Rough figures, taken from calculations and perturbed at random.

Applied to an interfacial Ga_Ge or Ga_Si defect in the Ge/Si(110) heterostructure (1.59×10¹⁴ atoms/cm²), approximate HSE gives the partition energy (inside Ge less inside Si) as -0.45 eV.
System: an interfacial Al_Ge or Al_Si defect in the Ge/Si(001) heterostructure (1.69×10¹⁴ atoms/cm²); functional: approximate r²SCAN; partition energy (inside Ge less inside Si): about -0.75 eV.
The approximate HSE result for the partition energy (inside Si0.5Ge0.5 less inside Si) of Be substituting for Ge or Si at the Si0.5Ge0.5/Si(110) heterointerface (1.19×10¹⁴ atoms/cm²) (remark: the alloy is an ordered stand-in) is -0.8 eV.
The partition energy (inside In0.25Ga0.75As less inside GaAs) that approximate HSE assigns to In0.25Ga0.75As on GaAs(001) with Cu incorporated interstitially at the interface (1.56×10¹⁴ atoms/cm²) is about -0.33 eV.
The approximate r²SCAN functional places the partition energy (inside GaAs less inside Ge) for Na_i at the GaAs/Ge(001) heterointerface (1.55×10¹⁴ atoms/cm²) at 0.03 eV.
This section concerns Sn in place of Ga or In at the interface of In0.5Ga0.5P on GaAs(001) (1.56×10¹⁴ per cm²), whose partition energy (inside In0.5Ga0.5P less inside GaAs) in approximate r²SCAN is -0.01 eV.
Next is Te substituting for Ge or Si at the Si0.75Ge0.25/Si(110) heterointerface (1.19×10¹⁴ atoms/cm²) (remark: the alloy is an ordered stand-in), where approximate HSE puts the partition energy (inside Si0.75Ge0.25 less inside Si) at -0.03 eV.
Modelling As substituting for Ge or Si at the Si0.5Ge0.5/Si(110) heterointerface (1.19×10¹⁴ atoms/cm²) (remark: the alloy is an ordered stand-in) with approximate r²SCAN, one finds that the partition energy (inside Si0.5Ge0.5 less inside Si) is about -0.1 eV.
